Estimated by a model fitted to DFT

4H-SiC, Au–N complex (Au<sub>Si</sub>–N<sub>Si</sub>) by ML-estimated HSE06 → pairing energy for p-type limit, E<sub>F</sub> = E<sub>v</sub> (energy released on pairing) 0.67 eV
ZnO, C–Cu complex (C<sub>O</sub>–Cu<sub>Zn</sub>) by ML-predicted HSE06 → pairing energy for C<sub>O</sub><sup>×</sup> + Cu<sub>Zn</sub><sup>×</sup> -> (C<sub>O</sub>–Cu<sub>Zn</sub>)<sup>×</sup> (energy released on pairing) 0.6 eV
monoclinic HfO2 (P21/c), W on Hf's site next to interstitial Be by ML-predicted HSE06 → pairing energy for E<sub>F</sub> = E<sub>v</sub> + E<sub>g</sub>/2 (energy released on pairing) -0.22 eV
HfZrO4 (Pc), B on Zr's site next to W on Hf's site, an ordered alloy by ML-predicted HSE06 → pairing energy for Fermi level at the host's own trapped hole's level (energy released on pairing) 0.23 eV
beta-Ga<sub>2</sub>O<sub>3</sub> (C2/m, No. 12), Nb–S complex (Nb<sub>Ga</sub>–S<sub>O</sub>) by ML-HSE06 → pairing energy for Nb<sub>Ga</sub><sup>••</sup> + S<sub>O</sub><sup>••••</sup> -> (Nb<sub>Ga</sub>–S<sub>O</sub>)<sup>••••••</sup> (energy released on pairing) -1.99 eV
GaN, C–F complex (C<sub>N</sub>–F<sub>i</sub>) by estimated HSE06 → pairing energy for C<sub>N</sub>′ + F<sub>i</sub>′ -> (C<sub>N</sub>–F<sub>i</sub>)′′ (energy released on pairing) -0.46 eV
ZnTe, N–Nb complex (N<sub>Te</sub>–Nb<sub>Zn</sub>) by surrogate HSE06 → pairing energy for N<sub>Te</sub>′ + Nb<sub>Zn</sub><sup>•</sup> -> (N<sub>Te</sub>–Nb<sub>Zn</sub>)<sup>×</sup> (energy released on pairing) 0.81 eV
Ge, vacancy–Cu complex (V<sub>Ge</sub>–Cu<sub>i</sub>) by ML-HSE06 → pairing energy for V<sub>Ge</sub>′ + Cu<sub>i</sub><sup>•</sup> -> (V<sub>Ge</sub>–Cu<sub>i</sub>)<sup>×</sup> (energy released on pairing) 1.17 eV
monoclinic ZrO2 (P21/c), Se on O's site next to Zn on Zr's site by ML-predicted HSE06 → pairing energy for Se<sub>O</sub><sup>×</sup> + Zn<sub>Zr</sub>′′ -> (Se<sub>O</sub>–Zn<sub>Zr</sub>)′′ (energy released on pairing) 1.05 eV
alpha-quartz SiO<sub>2</sub> (P3<sub>2</sub>21, No. 154), Ge–C complex (Ge<sub>Si</sub>–C<sub>i</sub>) by surrogate HSE06 → pairing energy for Ge<sub>Si</sub><sup>×</sup> + C<sub>i</sub>′ -> (Ge<sub>Si</sub>–C<sub>i</sub>)′ (energy released on pairing) 0.87 eV
alpha-Al2O3 (R-3c), Ga on Al's site next to Sn on Al's site by estimated HSE06 → pairing energy for Ga<sub>Al</sub><sup>×</sup> + Sn<sub>Al</sub>′ -> (Ga<sub>Al</sub>–Sn<sub>Al</sub>)′ (energy released on pairing) 0.14 eV
cubic Y2O3 (Ia-3), Zn on Y's site next to a vacancy of O by estimated HSE06 → pairing energy for Zn<sub>Y</sub>′ + V<sub>O</sub>′ -> (Zn<sub>Y</sub>–V<sub>O</sub>)′′ (energy released on pairing) 1.1 eV
CuAu-I ordered In<sub>0.5</sub>Ga<sub>0.5</sub>As (P-4m2, No. 115), B–Lu complex (B<sub>In</sub>–Lu<sub>Ga</sub>), an ordered alloy by estimated HSE06 → pairing energy for B<sub>In</sub><sup>×</sup> + Lu<sub>Ga</sub><sup>×</sup> -> (B<sub>In</sub>–Lu<sub>Ga</sub>)<sup>×</sup> (energy released on pairing) 0.27 eV
InGaZnO4 (P2/m), Zr on In's site next to a vacancy of O, an ordered alloy by surrogate HSE06 → pairing energy for Zr<sub>In</sub><sup>•</sup> + V<sub>O</sub><sup>••</sup> -> (Zr<sub>In</sub>–V<sub>O</sub>)<sup>•••</sup> (energy released on pairing) -0.55 eV
AlN, Lu–P complex (Lu<sub>Al</sub>–P<sub>Al</sub>) by ML-predicted HSE06 → pairing energy for p-type limit, E<sub>F</sub> = E<sub>v</sub> (energy released on pairing) 0.18 eV
zinc-blende Si<sub>0.5</sub>Ge<sub>0.5</sub>, As–O complex (As<sub>Si</sub>–O<sub>Si</sub>), an ordered alloy by estimated HSE06 → pairing energy for As<sub>Si</sub><sup>•</sup> + O<sub>Si</sub>′ -> (As<sub>Si</sub>–O<sub>Si</sub>)<sup>×</sup> (energy released on pairing) 0.61 eV